1. Sr2Ag2O (space group C2/m): ML-r2SCAN meta-GGA negative of the ratio of the real to the imaginary part of the permittivity at 633 nm 0.27